Surrogate-model predictions

When the tellurium-barium pair (Te<sub>C</sub>–Ba<sub>C</sub>) in 4H-SiC is calculated with ML-predicted HSE06, the binding energy (positive if they attract) (between neutral defects) is 2.46 eV.
When the copper-beryllium pair (Cu<sub>i</sub>–Be<sub>i</sub>) in monoclinic HfO<sub>2</sub> [P2<sub>1</sub>/c] is calculated with ML-predicted HSE06, the binding energy (positive if they attract) (Fermi level at the host's own trapped hole's level) is -1.22 eV.
When the antimony-palladium pair (Sb<sub>Si</sub>–Pd<sub>Si</sub>) in diamond cubic Si is calculated with surrogate HSE06, the binding energy (positive if they attract) (Pd_Si(-1) + Sb_Si(+1) + e⁻ → Pd_Si–Sb_Si(-1)) is 0.69 eV.
When the tin-nitrogen pair (Sn<sub>Al</sub>–N<sub>O</sub>) in sapphire (Al<sub>2</sub>O<sub>3</sub>) is calculated with ML-HSE06, the binding energy (positive if they attract) (N_O(-1) + Sn_Al(-1) → N_O–Sn_Al(-2)) is -0.38 eV.
We ran estimated HSE06 on N on O's site next to interstitial O in beta-Ga2O3 [C2/m] and found that its binding energy (positive if they attract) (N_O(0) + O_i(0) → N_O–O_i(0)) is 0.65 eV.
We ran ML-estimated HSE06 on the indium-aluminum pair (In<sub>Ga</sub>–Al<sub>Ga</sub>) in zinc-blende GaAs [F-43m] and found that its binding energy (positive if they attract) (Fermi level at the valence band's top) is -0.01 eV.
When the sodium-phosphorus pair (Na<sub>i</sub>–P<sub>Ga</sub>) in alpha-GaN is calculated with ML-estimated HSE06, the binding energy (positive if they attract) (P_Ga(0) + Na_i(+1) → P_Ga–Na_i(+1)) is 0.54 eV.
We ran ML-predicted HSE06 on the nitrogen-manganese pair (N<sub>O</sub>–Mn<sub>Hf</sub>) in zircon-type HfSiO<sub>4</sub> and found that its binding energy (positive if they attract) (between neutral defects) is 0.93 eV.